Formula	Symmetry	System	Theory	Remark	Result
Ga(010) bonded to zircon-type YPO$_4$(100)	-	-	ML-r2SCAN+rVV10 with HSE06 band edges	-	Schottky barrier height for electrons 3.48 eV
C$_{26}$H$_{31}$NO$_4$	P1	N vacancy, in the growth that favours it most	ML-r2SCAN with HSE06 band edges	further charges may be stable	formation energy ΔE$_f$ with the Fermi level at the center of the bandgap 1.40 eV